Machine-learning estimates, not calculations

[estimated r2SCAN+rVV10] RuB2(001)/TiSb2(110) interface: work of separation = 2.99 J/m²
[estimated r2SCAN+rVV10] Pnnm CrB4(101) on Fm-3m Co2MnGe(110): work of separation = 3.85 J/m²